Machine-learning estimates, not calculations

formula, theory, remark, interfacial work of separation [J m⁻²]
P3̄m1 SrZn₂As₂(0001) with a Fm3̄m HfO₂(110) overlayer, ML-predicted r2SCAN+rVV10, -, 1.2
Fm3̄m YN(100) with a Pnma PtSi(100) overlayer, ML-predicted r2SCAN+rVV10, this method failed a lab check: work of separation, 2.5